Approximate values from a learned model for materials that may not exist

Task: estimate the ML-r2SCAN result for VNi3 in contact with AlGaN2(000-1).
Answer: energy per unit interface area 2.02 J m⁻²

Q: What does ML-HSE06 give for the point defect V(O)^{×} in Ga2Si4Ge2B4O21 (Cm) (oxygen-rich environment)?
A: The defect formation enthalpy ΔHf is 3.82 eV.

Task: estimate the ML-r2SCAN with HSE06's shift result for a-La0.76Mg0.24O1.38 (remark: a learned potential made the glass; this method failed a lab check).
Answer: predicted Tauc gap 4.89 eV

Task: estimate the ML-r2SCAN+rVV10 with HSE06 band edges result for the Hf(0001)/1L Bi2Te3 junction (remark: this method failed a lab check).
Answer: Schottky barrier to the conduction band -0.67 eV